Estimated by a model fitted to DFT

[ML-r2SCAN+rVV10] Au(001)/CaTiO3(100) (orthorhombic perovskite type) stack (remark: this method failed a lab check: a work of adhesion's change between two substrates): work of separation = 0.8 J/m^2
[ML-r2SCAN+rVV10] YbIn(110)/HfIr3(111): work of separation = 3.2 J/m^2
[ML-r2SCAN+rVV10] CdTe(110)/LaScO3(001): work of separation = 0.7 J/m^2
[ML-r2SCAN+rVV10] Co2AlSi2(0001)/Ag2GeS3(010) (remark: this method failed a lab check: work of separation): work of separation = 1.4 J/m^2
[ML-r2SCAN+rVV10] PdCoO2(01-12)/cubic GeTe(110) (remark: this method failed a lab check: work of separation): work of separation = 1.1 J/m^2
[ML-r2SCAN+rVV10] Ag(111)/Bi2O3(010) (bismite type) stack (remark: this method failed a lab check: a work of adhesion's change between two substrates): work of separation = 0.6 J/m^2
[ML-r2SCAN+rVV10] In(101)/BiFeO3(11-20) (remark: this method failed a lab check: work of separation): work of separation = 1 J/m^2
[ML-r2SCAN+rVV10] CaAg(111)/Nb3Ge(110): work of separation = 2.1 J/m^2
[ML-r2SCAN+rVV10] Fe(110)/TaSi2(10-11): work of separation = 4.2 J/m^2
[ML-r2SCAN+rVV10] Co2MnSn(100)/FeRh(110): work of separation = 4.1 J/m^2
[ML-r2SCAN+rVV10] Cs2PbCl6(110)/BaGeF6(10-10): work of separation = 0.1 J/m^2
[ML-r2SCAN+rVV10] Co2MnGe(111)/Au(100): work of separation = 3.2 J/m^2
[ML-r2SCAN+rVV10] Fm-3m Rb2Te(110) on P21/m TiS3(10-1): work of separation = 0.4 J/m^2
[ML-r2SCAN+rVV10] PtGe2(010)/Mg(10-11): work of separation = 2 J/m^2
[ML-r2SCAN+rVV10] TaN(10-11) (P-62m)/CuAl2(101): work of separation = 2.5 J/m^2
[ML-r2SCAN+rVV10] Ni3N(11-21)/TlF3(010) (remark: this method failed a lab check: work of separation): work of separation = 1.9 J/m^2
[ML-r2SCAN+rVV10] PbSe(110)/KLaS2(10-14): work of separation = 0.5 J/m^2
[ML-r2SCAN+rVV10] R-3m RbHoSe2(10-11) on P-3m1 CaMg2Bi2(0001): work of separation = 0.5 J/m^2
[ML-r2SCAN+rVV10] Dy(0001)/Ru5Si3(110): work of separation = 4.2 J/m^2
[ML-r2SCAN+rVV10] Pb(111)/N-terminated MoN(11−20) (δ-MoN type) stack (remark: this method has passed no lab check, and failed one on pairs that react): work of separation = 0.8 J/m^2
[ML-r2SCAN+rVV10] Al(001)/Ga-terminated Ti2GaC(0001) (211 MAX type) stack (remark: this method has passed no lab check, and failed one on pairs that react): work of separation = 2.2 J/m^2
[ML-r2SCAN+rVV10] Pnma NiSi(001) on I-42d CuBS2(101) (remark: this method failed a lab check: work of separation): work of separation = 1.8 J/m^2
[ML-r2SCAN+rVV10] δ-NbN(100)/Th(100): work of separation = 2.6 J/m^2
[ML-r2SCAN+rVV10] Cr3C2(001)/Ni(100): work of separation = 5.1 J/m^2